Machine-learning estimates, not calculations

| Formula | Symmetry | Case | Theory | Remark | Result |
|---|---|---|---|---|---|
| aluminium oxide | C2/m | oxygen-vacancy-assisted migration of oxygen-site tellurium, θ-phase, 2+ charge state | ML-estimated r2SCAN | - | migration barrier 2.95 eV |
| monoclinic ZrO2 | P21/c | Hf on Zr's site next to In on Zr's site | ML-HSE06 | - | association energy for neutral defects (energy released on pairing) -0.02 eV |
| rhombohedral lanthanum aluminum oxide | R-3c | zinc dopant on an aluminum site paired with a sulfur dopant on an oxygen site | ML-estimated HSE06 | - | association energy for (S_O-Zn_Al)³⁺ from S_O⁴⁺ + Zn_Al⁻ (energy released on pairing) 1.46 eV |
| rock-salt magnesia | - | nitrogen dopant on an oxygen site paired with a calcium dopant on a magnesium site | ML-predicted HSE06 | shallow levels aren't counted | trap level E_t − E_v (+/0) 1.11 eV |
| silicon-I | - | copper interstitial paired with a single vacancy | ML-estimated HSE06 | - | association energy for (V_Si-Cu_i)⁰ from V_Si⁻ + Cu_i⁺ (energy released on pairing) 1.69 eV |
| tetragonal SrTiO3 | I4/mcm | K on Ti's site next to interstitial N | ML-estimated HSE06 | - | association energy for (K_Ti-N_i)⁰ from K_Ti⁻ + N_i⁺ (energy released on pairing) 0.78 eV |
| ZB gallium(III) arsenide | - | oxygen dopant on an arsenic site paired with a chlorine dopant on an arsenic site | ML-HSE06 | shallow levels aren't counted | trap level E_t − E_v (+/0) 1.27 eV |
| alpha-quartz SiO2 | P3221 | Na on Si's site next to interstitial N | ML-HSE06 | shallow levels aren't counted | trap level E_t − E_v (-/2-) 4.08 eV |
| HfSiO4 | I41/amd | Al on Hf's site next to As on Hf's site | ML-HSE06 | - | association energy for (Al_Hf-As_Hf)⁴⁻ from Al_Hf⁻ + As_Hf³⁻ (energy released on pairing) -0.55 eV |
| gold | Fm-3m | gold-vacancy-assisted migration of gold-site tin, fcc | ML-r2SCAN | - | migration barrier 0.71 eV |
| cadmium telluride | F-43m | cadmium-vacancy-assisted migration of cadmium-site silicon, zinc-blende, neutral charge state | surrogate r2SCAN | - | migration barrier 1.99 eV |
| carbon | Fd-3m | substitutional tin dopant paired with a substitutional ruthenium dopant | surrogate HSE06 | shallow levels aren't counted | trap level E_t − E_v (+/0) 2.87 eV |